Machine-learning estimates for materials that may not exist:

ML-DFT-r2SCAN run on orthorhombic Sc4Al3InAgAu3 [#47], (102) surface plane finished: E_surf = 1.37 J/m²